Estimates for ideal, clean interfaces

crystal; functional; remark; work of interfacial separation [J/m^2]
YPd3(100)/NiSb(10-11) stack; estimated r2SCAN+rVV10; -; 2.96
NbAu2(10-11)/MgSb2O6(100) stack; estimated r2SCAN+rVV10; this method failed a lab check: work of separation; 2.65
P63/mmc Ti2AlC(0001) on P6/mmm YCu5(11-21); estimated r2SCAN+rVV10; -; 3.57
Ti9Se2(100)/AlB2-type YSi2(11-20) stack; estimated r2SCAN+rVV10; -; 2.94